triclinic C₆H₆CdINO₃ (P1̄) was studied in ML-r2SCAN+rVV10 (remark: without LO-TO splitting), where its top optical phonon equals 3459 cm⁻¹.
orthorhombic CsGdSe₃Zn (Cmcm) was studied in ML-r2SCAN+rVV10 (remark: without LO-TO splitting), where its top optical phonon equals 229 cm⁻¹.